Predictions of a model fitted to DFT for materials that may not exist

ML-r2SCAN+rVV10 run on ZnGaSnSb₃ [I4̄] finished: formation energy from the elements = -0.11 eV atom⁻¹
ML-r²SCAN run on Ta₁₁WSi₂₄ [C2], (011) face finished: work function φ = 4.53 eV
ML-r2SCAN+rVV10 run on CdAlPSe [R3m], Cd_Al + Al_Cd antisite pair, charge: 0 finished: energy required to interchange two atoms on nearby lattice sites = 0.90 eV
ML-r²SCAN run on SrNb₂O₃(VO₄)₂ [R3̄c] (remark: without LO-TO splitting) finished: maximum zone-center phonon frequency (no LO-TO splitting) = 1021 cm-1